Estimates, from a fitted model

For each compound: ML-estimated T_m [K]; ML-estimated bulk modulus [GPa]; ML-estimated Debye temperature [K]; ML-estimated linear thermal expansion coefficient [10⁻⁶/K]; ML-estimated formation enthalpy [eV/atom]
CuTeCN4: 572 21 210 19 0.53
OsAu2: 1674 230 240 10 0.30
Sc9KO14: 2359 160 630 9 -3.79
DySr: 1201 21 150 18 0.01
Cd2Sn: 522 46 180 22 -0.01
TiCeAl4: 1686 90 420 12 -0.50
La2GaCuS5: 1539 78 310 13 -1.70
YInSn2Se5: 1128 42 200 15 -0.90
C13H16Pt (P2_12_12_1): 400 10 280 30 0.02
CsY(W2O5)2: 1912 140 370 9 -2.39
SrHIO: 966 27 180 22 -2.01
CeP2: 1757 79 340 12 -1.23
Rh3Sb2SeS (C2/m): 1274 100 260 12 -0.50
K3NdF6: 1278 34 280 27 -3.54
K9Pr3SnI4Cl18: 814 16 170 32 -2.09
PO: 591 13 300 28 -1.60
LaLuBr6: 998 26 160 23 -2.22
Co2Rh3N5: 1448 230 410 7.1 0.06
Pr26In9V8: 1143 49 180 12 -0.28
Sr6PdO8: 1999 110 410 13 -2.64
CrGe2: 1200 120 470 18 -0.04
SrBeH4: 1041 41 470 15 -0.42
Ag3BiS3: 840 32 130 16 -0.21
ZnCo: 1321 150 400 15 -0.11